1. scandium cobalt bismuth telluride (Sc₂Co₅Bi₃Te₅) in R3̄m: ML-r2SCAN ħω_p 1.60 eV
2. Mg5InSn6 in Immm: ML-r2SCAN ħω_p 7.70 eV
3. Nb₃AuGa₂ intermetallic in Cmmm: ML-r2SCAN ħω_p 4.78 eV
4. barium platinum nitride (Ba₃PtN) in P2₁/m: ML-r2SCAN+rVV10 ħω_p 1.77 eV
5. strontium cerium uranium antimonide (Sr₃Ce₂USb₆) in C2/m: ML-r2SCAN+rVV10 ħω_p 0.78 eV
6. BaIr2C in Pnnm: ML-r2SCAN ħω_p 3.37 eV
7. HfTe₅P₂ in Immm: ML-r2SCAN ħω_p 3.10 eV
8. titanium manganese telluride (Ti₆MnTe₂) in P6̄2m: ML-r2SCAN ħω_p 2.26 eV